Surrogate-model predictions

Task: estimate the surrogate hybrid DFT (HSE06) result for Ti substituting for Zn complexed with B substituting for Zn in wurtzite ZnO (space group P6₃mc) (remark: shallow levels aren't counted).
Answer: (2+/3+) thermodynamic transition level above the valence band edge 1.95 eV

Q: What does ML-estimated hybrid DFT (HSE06) give for Si substituting for Hf complexed with Sc substituting for Zr in ordered Hf₀.₅Zr₀.₅O₂ (space group Pc) (compositionally ordered alloy)?
A: The association energy (> 0 is attractive) for Sc_Zr¹⁻ + Si_Hf¹⁺ -> (Sc_Zr–Si_Hf)⁰ is 0.32 eV.

Task: estimate the ML-hybrid DFT (HSE06) result for Ti substituting for Si complexed with Ti substituting for Si in 4H-SiC.
Answer: association energy (> 0 is attractive) for Ti_Si⁰ + Ti_Si⁰ -> (Ti_Si–Ti_Si)⁰ 0.11 eV

Task: estimate the ML-hybrid DFT (HSE06) result for Mn substituting for Al complexed with As substituting for N in wurtzite AlN (remark: shallow levels aren't counted).
Answer: (0/1+) thermodynamic transition level above the valence band edge 1.65 eV

Q: What does estimated DFT (r2SCAN) give for N migration by the interstitial mechanism in HfO2 (space group P21/c) (monoclinic, charge +3)?
A: The migration barrier is 1.94 eV.

Q: What does surrogate hybrid DFT (HSE06) give for interstitial Si diffusion in zinc-blende ZnS (q = 0)?
A: The migration barrier is 0.82 eV.

Task: estimate the estimated hybrid DFT (HSE06) result for Cl in an interstitial position complexed with Zn substituting for Ti in anatase TiO₂ (space group I4₁/amd).
Answer: association energy (> 0 is attractive) for Zn_Ti²⁻ + Clᵢ¹⁻ -> (Zn_Ti–Clᵢ)³⁻ 0.28 eV

Task: estimate the ML-predicted hybrid DFT (HSE06) result for the B vacancy complexed with Mn substituting for B in c-BN.
Answer: association energy (> 0 is attractive) for neutral defects 2.42 eV

Task: estimate the estimated hybrid DFT (HSE06) result for K in an interstitial position complexed with Mg substituting for Al in sapphire (Al₂O₃).
Answer: association energy (> 0 is attractive) for Mg_Al¹⁻ + Kᵢ¹⁻ -> (Mg_Al–Kᵢ)²⁻ 0.04 eV

Q: What does ML-hybrid DFT (HSE06) give for Sc substituting for Al complexed with Ba substituting for Al in B3 AlAs (remark: shallow levels aren't counted)?
A: The acceptor ionization energy (1-/0) is 0.78 eV.

Q: What does estimated DFT (r2SCAN) give for interstitial S diffusion in rutile GeO₂ (q = 0)?
A: The migration barrier is 0.9 eV.

Task: estimate the estimated hybrid DFT (HSE06) result for Cr in an interstitial position complexed with P on a lattice site in c-Si.
Answer: association energy (> 0 is attractive) for neutral defects 0.16 eV

Task: estimate the ML-predicted hybrid DFT (HSE06) result for Hf substituting for Si complexed with Cl substituting for N in sinoite (Si₂N₂O).
Answer: association energy (> 0 is attractive) for Fermi energy at mid-gap 0.59 eV

Q: What does ML-predicted hybrid DFT (HSE06) give for W substituting for B complexed with Ti substituting for B in cubic BAs?
A: The association energy (> 0 is attractive) for Ti_B¹⁺ + W_B¹⁺ -> (Ti_B–W_B)²⁺ is 0.01 eV.

Q: What does ML-predicted hybrid DFT (HSE06) give for S substituting for F complexed with Hf substituting for Ca in CaF₂ (space group Fm3̄m)?
A: The association energy (> 0 is attractive) for Hf_Ca⁰ + S_F¹⁻ -> (Hf_Ca–S_F)¹⁻ is 0.96 eV.

Q: What does ML-estimated hybrid DFT (HSE06) give for N in an interstitial position complexed with Y substituting for Ga in monoclinic Ga₂O₃ (remark: shallow levels aren't counted)?
A: The (0/1+) thermodynamic transition level above the valence band edge is 2.3 eV.

Task: estimate the ML-hybrid DFT (HSE06) result for the O self-interstitial complexed with K substituting for In in InGaZnO₄ (space group P2/m) (compositionally ordered alloy).
Answer: association energy (> 0 is attractive) for K_In²⁻ + Oᵢ⁰ -> (K_In–Oᵢ)²⁻ 0.36 eV

Q: What does ML-estimated hybrid DFT (HSE06) give for Cu on La's site next to Fe on La's site in hexagonal La2O3 (space group P-3m1) (remark: shallow levels aren't counted)?
A: The (5-/4-) thermodynamic transition level above the valence band edge is 4.92 eV.

Q: What does estimated hybrid DFT (HSE06) give for the Se self-interstitial complexed with C in an interstitial position in 2H-WSe₂ (space group P6₃/mmc)?
A: The association energy (> 0 is attractive) for Cᵢ¹⁺ + Seᵢ⁰ -> (Cᵢ–Seᵢ)¹⁺ is 0.63 eV.

Task: estimate the ML-predicted hybrid DFT (HSE06) result for P substituting for Si complexed with B substituting for Hf in HfSiO₄ (space group I4₁/amd).
Answer: association energy (> 0 is attractive) for B_Hf³⁻ + P_Si³⁻ -> (B_Hf–P_Si)⁶⁻ -0.65 eV

Q: What does ML-estimated hybrid DFT (HSE06) give for interstitial Bi diffusion in wurtzite BeO (q = +3)?
A: The migration barrier is 2.5 eV.

Q: What does estimated hybrid DFT (HSE06) give for N substituting for O complexed with Mg substituting for Sn in rutile SnO₂ (remark: shallow levels aren't counted)?
A: The (0/1+) thermodynamic transition level above the valence band edge is 1.85 eV.

Q: What does ML-estimated hybrid DFT (HSE06) give for Mn migration by the interstitial mechanism in ZnTe (space group F-43m) (zinc-blende, charge +2)?
A: The migration barrier is 0.66 eV.

Q: What does ML-predicted hybrid DFT (HSE06) give for H in an interstitial position complexed with Nb substituting for Ga in ZB GaAs (remark: shallow levels aren't counted)?
A: The (0/1+) thermodynamic transition level above the valence band edge is 0.92 eV.